Neural-network predictions for known or invented materials

| formula | method | remark | density [g/cm³] |
|---|---|---|---|
| amorphous In53Mg20Al16Sn11 oxide | ML-r²SCAN+rVV10 | a learned potential made the glass | 5.75 |